Surrogate-model predictions

According to ML-predicted r²SCAN+rVV10, the Pd4Se(110) (P-421c)/Ru2Si(001) (Pnma) interface has a work of separation of 3.8 J/m².

At the ML-predicted r²SCAN+rVV10 level, Pm-3m YPd3(110) on Fm-3m HfO2(110) (remark: this method failed a lab check: work of separation) shows a work of separation of 1.6 J/m².

At the ML-predicted r²SCAN+rVV10 level, Fm-3m PrH2(111) on P-3m1 Ta2C(10-10) shows a work of separation of 2.9 J/m².

According to ML-predicted r²SCAN+rVV10, the NiSi2(111) (Fm-3m)/Y4C5(110) (Pbam) interface has a work of separation of 2.3 J/m².

At the ML-predicted r²SCAN+rVV10 level, the SmRh(110) (Pm-3m)/SrPd5(0001) (P6/mmm) interface shows a work of separation of 3.6 J/m².

According to ML-predicted r²SCAN+rVV10, the CoSi2(110) (Fm-3m)/Ir3Si(110) (I4/mcm) interface has a work of separation of 5 J/m².

At the ML-predicted r²SCAN+rVV10 level, the NbO(110) (Pm-3m)/VTc(110) (Pm-3m) interface shows a work of separation of 2.8 J/m².

According to ML-predicted r²SCAN+rVV10, the PdTe(10-10) (P63/mmc)/Cu2GeTe3(010) (Imm2) interface has a work of separation of 0.9 J/m².

According to ML-predicted r²SCAN+rVV10, the YSi2(001) (I41/amd)/TiTe2(0001) (P-3m1) interface has a work of separation of 0.5 J/m².

At the ML-predicted r²SCAN+rVV10 level, P42/nmc HfO2(001) on I4/mcm TlInTe2(110) shows a work of separation of 0.5 J/m².

At the ML-predicted r²SCAN+rVV10 level, a film of AgMg(110) on NbB(111) (remark: this method has passed no lab check, and failed one on pairs that react) shows a work of separation of 2.6 J/m².

According to ML-predicted r²SCAN+rVV10, a film of Ti(0001) on Ta2O5(110) (remark: this method failed a lab check: a work of adhesion's change between two substrates) has a work of separation of 3.1 J/m².